# Output of a DFT surrogate for real and hypothetical materials

Calculations on the (10-10) surface of MgAuIn (P-62m) with ML-r2SCAN+rVV10 yield a surface energy of 1.01 J/m2.
Calculations on the (103) surface of Y2CuGa5 (I4mm) with ML-r2SCAN yield a surface energy of 1.09 J/m2.
With ML-r2SCAN, we obtain for Y5C3As(041) surface (Pbam, #55) a surface energy of 1.17 J/m2.
With ML-r2SCAN+rVV10, we obtain for Cs4InGa3Se8(11-1) surface (Cc, #9) a surface energy of 0.32 J/m2.
With ML-r2SCAN, we obtain for Ti3W8N16(11-21) surface (P6_3/mmc, #194) a surface energy of 2.26 J/m2.
With ML-r2SCAN, we obtain for the (101) surface of RuRh4 (I4/m) a surface energy of 2.83 J/m2.
With ML-r2SCAN, we obtain for MgZn2BeS4(102) surface (I-42m, #121) a surface energy of 0.59 J/m2.
With ML-r2SCAN, we obtain for NbFe4Pd(100) surface (F-43m, #216) a surface energy of 2.45 J/m2.
Calculations on the (20-21) surface of MgScTi2Te6 (P-3) with ML-r2SCAN+rVV10 yield a surface energy of 0.52 J/m2.
With ML-r2SCAN, we obtain for Ca8YScZn10(0001) surface (P6_422, #181) a surface energy of 0.82 J/m2.
With ML-r2SCAN+rVV10, we obtain for Cu2Sr5Ca10C4S18(0001) surface (R-3m, #166) a surface energy of 0.56 J/m2.
Calculations on Ba4Se3S(230) surface (Pmn2_1, #31) with ML-r2SCAN+rVV10 yield a surface energy of 0.50 J/m2.